Machine-learning estimates (not calculations).

an ML model of a learned potential run on amorphous Sb79Al21 oxide finished: density = 4.22 g/cm³
ML-r2SCAN+rVV10 run on K2TcF6 (potassium hexafluorotechnetate(IV)) (C2/m) finished: formation energy = -2.88 eV/atom
ML-DFT-r2SCAN run on CaV2O6 (calcium metavanadate) (P212121) finished: mean electron effective mass = 7.9 m_e
ML-DFT-r2SCAN run on beta-tungsten, isolated Bi impurity finished: heat of solution from its element = 3.85 eV